# Surrogate-model predictions for materials that may not exist (not calculations)

| Crystal | Symmetry | System | Method | Remark | Result |
|---|---|---|---|---|---|
| W (110) on an InTaO₄ (010) substrate | - | - | ML-r2SCAN+rVV10 | this method failed a lab check | interfacial cleavage energy 2.2 J/m^2 |
| NiAl (110)/NaI (100) interface | - | - | ML-r2SCAN+rVV10 with HSE06 band edges | this method failed a lab check | electron injection barrier 2.6 eV |
| Cd₃MnO₁₆P₄ | #6 | - | ML-r2SCAN | - | G-modulus 35 GPa |
| BaGaSi₃ | #107 | - | ML-r2SCAN | - | G-modulus 40 GPa |
| CaMgO₆Te₂ | #14 | (141) slab | ML-r2SCAN | - | surface energy γ 0.6 J/m^2 |
| CCdHf₂ | #12 | - | ML-PBEsol | - | G-modulus 65 GPa |
| bilayer InCl3 | - | - | ML-r2SCAN+rVV10 | this method failed a lab check | reversible work of separation per unit interface area 0.17 J/m^2 |
| PbHf0.75Sn0.25O3/BiAlO3 on Sr0.5Pb0.5SnO3(001) | - | - | an ML model of a dielectric-dependent hybrid with spin–orbit coupling | this method failed a lab check | ΔEc (BiAlO₃ relative to PbHf₀.₇₅Sn₀.₂₅O₃) -0.9 eV |
| GaSb–InₓGa₁₋ₓSb (x = 0.0625) heterointerface, coherently strained to (110)-oriented InP | - | - | ML-HSE06 with spin–orbit coupling | this method failed a lab check | ΔEv (GaSb relative to In₀.₀₆₂₅Ga₀.₉₃₇₅Sb) 0.0 eV |
| Ge3O3N2 | Cmcm | - | ML-HSE06 | - | high-frequency relative permittivity 4.2 |
| amorphous aluminum boron oxynitride (Al₀.₇₄B₀.₂₆O₁.₂₄₅N₀.₁₇) | - | - | ML-r2SCAN with HSE06's shift | a learned potential made the glass; this method failed a lab check | predicted Tauc band gap 5.7 eV |
| Sm4EuNi3C | Pmmn | - | ML-r2SCAN | - | orientation-averaged linear expansion coefficient α(300 K) 10 ppm/°C |